Values estimated by a neural network for known or invented materials (not first-principles results).

We ran ML-r²SCAN+rVV10 on La(0001) (P63/mmc) with an Y3Ge4(001) (Cmcm) overlayer (remark: this method failed a lab check) and found that its work of separation is 2.20 J/m².
We ran ML-r²SCAN+rVV10 on InSe(0001) (P-6m2) with a Te(10-10) (P3121) overlayer (remark: this method failed a lab check) and found that its work of separation is 0.22 J/m².
When WC(10-10) (P-6m2) with a NbAs(001) (I41md) overlayer is calculated with ML-r²SCAN+rVV10 (remark: this method failed a lab check), the work of separation is 5.19 J/m².
When HfO2(001) (P42/nmc) with a TlBiS2(0001) (R-3m) overlayer is calculated with ML-r²SCAN+rVV10 (remark: this method failed a lab check), the work of separation is 0.23 J/m².
When GeO2(100) (P42/mnm) with a ZnGa2Te4(001) (I-4) overlayer is calculated with ML-r²SCAN+rVV10 (remark: this method failed a lab check), the work of separation is 0.46 J/m².
When MgIn2S4(100) (Fd-3m) with a SrSe(100) (Fm-3m) overlayer is calculated with ML-r²SCAN+rVV10 (remark: this method failed a lab check), the work of separation is 0.51 J/m².
When ZnSb2O6(101) (P42/mnm) with a PtGe(001) (Pnma) overlayer is calculated with ML-r²SCAN+rVV10 (remark: this method failed a lab check), the work of separation is 1.58 J/m².
When Ge(100) (Fd-3m) with a CaF2(111) (Fm-3m) overlayer is calculated with ML-r²SCAN+rVV10 (remark: this method failed a lab check), the work of separation is 0.35 J/m².
We ran ML-r²SCAN+rVV10 on SrCaSn(001) (Pnma) with a Pt(111) (Fm-3m) overlayer (remark: this method failed a lab check) and found that its work of separation is 2.82 J/m².
When MoN(10-10) (P63mc) with a SrMoO4(101) (I41/a) overlayer is calculated with ML-r²SCAN+rVV10 (remark: this method failed a lab check), the work of separation is 1.16 J/m².
When Ru(0001) (P63/mmc) with a CrO2(101) (P42/mnm) overlayer is calculated with ML-r²SCAN+rVV10 (remark: this method failed a lab check), the work of separation is 3.17 J/m².
When Ga2O3(0001) (R-3c) with a BaAl2O4(0001) (P6322) overlayer is calculated with ML-r²SCAN+rVV10 (remark: this method failed a lab check), the work of separation is 2.72 J/m².
When Ge(100) (Fd-3m) with a Bi2In4S9(001) (P21/m) overlayer is calculated with ML-r²SCAN+rVV10 (remark: this method failed a lab check), the work of separation is 1.09 J/m².
When F-43m BN(110) on P212121 Ag2SiO3(010), fit 2 is calculated with ML-r²SCAN+rVV10 (remark: this method failed a lab check), the work of separation is 1.43 J/m².
When AgLaOS(001) (P4/nmm) with a Cu3Au(111) (Pm-3m) overlayer is calculated with ML-r²SCAN+rVV10 (remark: this method failed a lab check), the work of separation is 1.65 J/m².
We ran ML-r²SCAN+rVV10 on Si3N4(0001) (P63/m) with a RbF(100) (Fm-3m) overlayer (remark: this method failed a lab check) and found that its work of separation is 1.80 J/m².